Surrogate-model predictions

TaSi2(10-10) [P6422] grown on In(110) [I4/mmm] / ML-r2SCAN+rVV10 / work of separation 2.03 J/m²
CuSe2(010) [Pnnm] grown on TiGe2(111) [Fddd] / ML-r2SCAN+rVV10 / work of separation 1.25 J/m²
Ca(111) on top of MoC(10−10) / ML-r2SCAN+rVV10 (remark: this method has passed no lab check, and failed one on pairs that react) / work of separation 3.03 J/m²
Zr3GeO8(001) [I-42m] grown on SrF2(111) [Fm-3m] / ML-r2SCAN+rVV10 / work of separation 1.13 J/m²